{"formula": "orthorhombic SrBi2Ta2O9(100) on rhombohedral CaSnF6(11-20)", "xc": "ML-r2SCAN+rVV10 with HSE06 band edges", "valence band offset of SrBi2Ta2O9 with respect to CaSnF6 [eV]": 3.30}
{"formula": "a-SiTiOx (Si:Ti = 96:4)", "xc": "ML-r2SCAN with HSE06's shift", "remark": "a learned potential made the glass; this method failed a lab check", "estimated optical band gap E_g from the Tauc plot [eV]": 5.56}
{"formula": "P21/c SrNb2O6(101) on I4/mmm Ba4Sb2O(101)", "xc": "ML-r2SCAN+rVV10 with HSE06 band edges", "valence band offset of SrNb2O6 with respect to Ba4Sb2O [eV]": -4.10}
{"formula": "amorphous Al46Hf28Si26 oxide", "xc": "ML-r²SCAN", "remark": "a learned potential made the glass", "ε(0)": 9.5}